Estimates for ideal, clean interfaces

{"formula": "trigonal CaI2(0001) with a trigonal BeF2(10-11) overlayer", "xc": "surrogate r2SCAN+rVV10", "work of separation [J/m2]": 0.17}
{"formula": "I41/amd YSi2(103) on I4/mcm CuAl2(211)", "xc": "surrogate r2SCAN+rVV10", "work of separation [J/m2]": 1.91}
{"formula": "cubic ScPd3(111) with a cubic YMg(111) overlayer", "xc": "surrogate r2SCAN+rVV10", "work of separation [J/m2]": 3.01}
{"formula": "cubic K2Pt(111) with a cubic LaRu2(111) overlayer", "xc": "surrogate r2SCAN+rVV10", "remark": "this method failed a lab check: work of separation", "work of separation [J/m2]": 1.58}
{"formula": "cubic PbTiO3(110) with a γ-AgI(100) overlayer", "xc": "surrogate r2SCAN+rVV10", "work of separation [J/m2]": 0.37}
{"formula": "C2/m TaSb2(001) on R-3m BaTiF6(01-12)", "xc": "surrogate r2SCAN+rVV10", "remark": "this method failed a lab check: work of separation", "work of separation [J/m2]": 0.96}
{"formula": "monoclinic InTaO4(110) with a hexagonal LaGa2(0001) overlayer", "xc": "surrogate r2SCAN+rVV10", "remark": "this method failed a lab check: work of separation", "work of separation [J/m2]": 3.2}
{"formula": "Be(0001) deposited on Si-ended W5Si3(110) (W5Si3 structure)", "xc": "surrogate r2SCAN+rVV10", "remark": "this method has passed no lab check, and failed one on pairs that react", "work of separation [J/m2]": 2.23}
{"formula": "hexagonal CaIn2P2(0001) with a hexagonal Ho(0001) overlayer", "xc": "surrogate r2SCAN+rVV10", "remark": "this method failed a lab check: work of separation", "work of separation [J/m2]": 2.41}
{"formula": "B2 ErMg(100) with a cubic BaMoO3(110) overlayer", "xc": "surrogate r2SCAN+rVV10", "work of separation [J/m2]": 2.86}
{"formula": "ferroelectric orthorhombic ZrO2(210) with a tetragonal TaO2(101) overlayer", "xc": "surrogate r2SCAN+rVV10", "remark": "this method failed a lab check: work of separation", "work of separation [J/m2]": 2.53}
{"formula": "P-3m1 Sb2Te(0001) on P63mc CdSe(0001)B", "xc": "surrogate r2SCAN+rVV10", "remark": "this method failed a lab check: work of separation", "work of separation [J/m2]": 0.41}
{"formula": "cubic TlBr(110) with a hexagonal MoN(11-20) overlayer", "xc": "surrogate r2SCAN+rVV10", "remark": "this method failed a lab check: work of separation", "work of separation [J/m2]": 1.2}
{"formula": "Fm-3m LaS(100) on I4/mcm Mo2B(101)", "xc": "surrogate r2SCAN+rVV10", "work of separation [J/m2]": 2.14}
{"formula": "bcc Cr(111) with a rhombohedral LiPb(11-20) overlayer", "xc": "surrogate r2SCAN+rVV10", "work of separation [J/m2]": 2.08}
{"formula": "cubic YH2(111) with a hexagonal Ru7B3(0001) overlayer", "xc": "surrogate r2SCAN+rVV10", "work of separation [J/m2]": 3.5}
{"formula": "trigonal InSiTe3(0001) with a hexagonal Tc(10-10) overlayer", "xc": "surrogate r2SCAN+rVV10", "remark": "this method failed a lab check: work of separation", "work of separation [J/m2]": 1.86}
{"formula": "Pt(001) deposited on TaC(110) (rock salt structure)", "xc": "surrogate r2SCAN+rVV10", "remark": "this method has passed no lab check, and failed one on pairs that react", "work of separation [J/m2]": 4.96}
{"formula": "Cu(111) deposited on GeO2(0001) (quartz structure)", "xc": "surrogate r2SCAN+rVV10", "remark": "this method failed a lab check: a work of adhesion's change between two substrates", "work of separation [J/m2]": 0.37}
{"formula": "tetragonal Ba2PbO4(110) with a hexagonal Ru(0001) overlayer", "xc": "surrogate r2SCAN+rVV10", "remark": "this method failed a lab check: work of separation", "work of separation [J/m2]": 2.46}
{"formula": "fcc Au(111) with an orthorhombic IrSi(101) overlayer", "xc": "surrogate r2SCAN+rVV10", "work of separation [J/m2]": 2.51}
{"formula": "K(110) on B-ended ScB2(0001) (aluminium diboride structure)", "xc": "surrogate r2SCAN+rVV10", "remark": "this method has passed no lab check, and failed one on pairs that react", "work of separation [J/m2]": 1.82}
{"formula": "rhombohedral Ba2NF(0001) with a body-centered tetragonal In(110) overlayer", "xc": "surrogate r2SCAN+rVV10", "remark": "this method failed a lab check: work of separation", "work of separation [J/m2]": 0.58}
{"formula": "CsCl-type TbZn(111) with a tetragonal CoPt(001) overlayer", "xc": "surrogate r2SCAN+rVV10", "work of separation [J/m2]": 4.27}